Machine-learning estimates, not calculations

ferroelectric orthorhombic HfO2, complex of a Cd dopant on a Hf site and a W dopant on a Hf site | ML-estimated DFT-HSE06 | E_bind for neutral defects (isolated defects minus complex): 5.23 eV
beta-Ga2O3 (space group C2/m), Re on Ga's site next to S on O's site | surrogate DFT-HSE06 | E_bind for Re_Ga²⁺ + S_O⁰ → (Re_Ga-S_O)²⁺ (isolated defects minus complex): -0.17 eV
diamond cubic Si (space group Fd-3m), Ag on Si's site next to interstitial F | estimated DFT-HSE06 | E_bind for neutral defects (isolated defects minus complex): 1.47 eV
4H-SiC (space group P63mc), complex of a F dopant on a C site and interstitial C | surrogate DFT-HSE06 | E_bind for F_C¹⁺ + C_i²⁻ → (F_C-C_i)¹⁻ (isolated defects minus complex): 4.81 eV
alpha-Al2O3 (space group R-3c), complex of a Fe dopant on an Al site and interstitial K | ML-estimated DFT-HSE06 | E_bind for Fe_Al¹⁺ + K_i¹⁺ → (Fe_Al-K_i)²⁺ (isolated defects minus complex): -0.17 eV
alpha-quartz SiO2 (space group P3221), complex of a P dopant on a Si site and interstitial Na | estimated DFT-HSE06 | E_bind for E_F = E_v + E_g/2 (isolated defects minus complex): -1.29 eV
ZrHfO4 (space group Pc), complex of an Al dopant on a Hf site and an O vacancy, an ordered alloy | ML-predicted DFT-HSE06 | E_bind for neutral defects (isolated defects minus complex): 3.54 eV
zinc-blende SiGe (space group F-43m), complex of a B dopant on a Si site and a Mn dopant on a Si site, an ordered alloy | surrogate DFT-HSE06 | E_bind for neutral defects (isolated defects minus complex): 0.45 eV
monoclinic ZrO2 (space group P21/c), W on Zr's site next to interstitial Cr | ML-estimated DFT-HSE06 | E_bind for W_Zr¹⁻ + Cr_i⁰ → (W_Zr-Cr_i)¹⁻ (isolated defects minus complex): 0.92 eV
rutile GeO2 (space group P42/mnm), complex of a N dopant on an O site and a S dopant on an O site | surrogate DFT-HSE06 | E_bind for N_O³⁺ + S_O²⁺ → (N_O-S_O)⁵⁺ (isolated defects minus complex): 1.74 eV
AlN, complex of an O dopant on a N site and interstitial O | ML-predicted DFT-HSE06 | E_bind for O_N¹⁺ + O_i²⁻ → (O_N-O_i)¹⁻ (isolated defects minus complex): 2.62 eV